Sc2SnS4 (#12)
functional: ML-r2SCAN+rVV10
44 component of the elastic stiffness tensor in Voigt notation: 31.3 GPa

CaTaNi6 (#123)
functional: ML-r²SCAN
44 component of the elastic stiffness tensor in Voigt notation: 90.5 GPa

Y3Ir2PdZn3 (#189)
functional: ML-r²SCAN
44 component of the elastic stiffness tensor in Voigt notation: 49.6 GPa

SrLaNaTe2O (Cmcm)
functional: ML-r2SCAN+rVV10
44 component of the elastic stiffness tensor in Voigt notation: 18.8 GPa

TaMn2CoCu2Ni2N8 (#10)
functional: ML-r²SCAN
44 component of the elastic stiffness tensor in Voigt notation: 80.3 GPa

Y4PdGa12 (#229)
functional: ML-r²SCAN
44 component of the elastic stiffness tensor in Voigt notation: 59.1 GPa

Mg6Bi2SbN (#225)
functional: ML-r²SCAN
44 component of the elastic stiffness tensor in Voigt notation: 33.2 GPa

Hf2VSe6 (#12)
functional: ML-r2SCAN+rVV10
44 component of the elastic stiffness tensor in Voigt notation: 23.8 GPa

WBS2 (#122)
functional: ML-r²SCAN
44 component of the elastic stiffness tensor in Voigt notation: 92.5 GPa

1:2 ordered perovskite barium magnesium tantalum oxide
functional: ML-r²SCAN
44 component of the elastic stiffness tensor in Voigt notation: 86.7 GPa

YAg4Au (F-43m)
functional: ML-r²SCAN
44 component of the elastic stiffness tensor in Voigt notation: 30.9 GPa

Al8Zn3HgSe16 (Pmn21)
functional: ML-r2SCAN+rVV10
44 component of the elastic stiffness tensor in Voigt notation: 21.5 GPa

Ba2AsN3 (#64)
functional: ML-r²SCAN
44 component of the elastic stiffness tensor in Voigt notation: 29.4 GPa

LaMnRhGe2 (#141)
functional: ML-r²SCAN
44 component of the elastic stiffness tensor in Voigt notation: 69.7 GPa

Nb4SiB2P (#187)
functional: ML-r²SCAN
44 component of the elastic stiffness tensor in Voigt notation: 178.4 GPa

Mg9In3Sb2 (#164)
functional: ML-r²SCAN
44 component of the elastic stiffness tensor in Voigt notation: 14.3 GPa